{"compound": "BaLi2Si3Ni2Pt2", "space_group": "Cmcm", "method": "ML-DFT-r2SCAN", "estimated bandgap [eV]": 0.0}
{"compound": "Cs2CuSiTe4", "space_group": "Pmn21", "method": "ML-DFT-r2SCAN", "estimated bandgap [eV]": 0.0}
{"compound": "titanium tin oxide Ti4SnO10", "space_group": "P-1", "method": "ML-r²SCAN+rVV10", "estimated bandgap [eV]": 2.3}
{"compound": "BBi", "space_group": "I-4", "method": "ML-r²SCAN+rVV10", "estimated bandgap [eV]": 0.0}
{"compound": "Cs3KP14I22", "space_group": "P1", "method": "ML-r²SCAN+rVV10", "estimated bandgap [eV]": 1.7}
{"compound": "SrNbRuO6", "space_group": "P-31c", "method": "ML-DFT-r2SCAN", "estimated bandgap [eV]": 1.5}
{"compound": "La3PdZn2", "space_group": "P4/mmm", "method": "ML-DFT-r2SCAN", "estimated bandgap [eV]": 0.0}
{"compound": "intermetallic Na15Sn4", "space_group": "P-3m1", "method": "ML-DFT-r2SCAN", "estimated bandgap [eV]": 0.0}
{"compound": "Y3Al12Ge19Ir2Pt3", "space_group": "C2/m", "method": "ML-DFT-r2SCAN", "estimated bandgap [eV]": 0.0}
{"compound": "cesium plutonium fluoride Cs4PuF10", "space_group": "C2/m", "method": "ML-r²SCAN+U", "estimated bandgap [eV]": 1.4}
{"compound": "La4CoB12Te4Ir3", "space_group": "P2/m", "method": "ML-DFT-r2SCAN", "estimated bandgap [eV]": 0.0}
{"compound": "ordered Ca0.8Sr0.2", "space_group": "P63/m", "method": "ML-DFT-r2SCAN", "estimated bandgap [eV]": 0.0}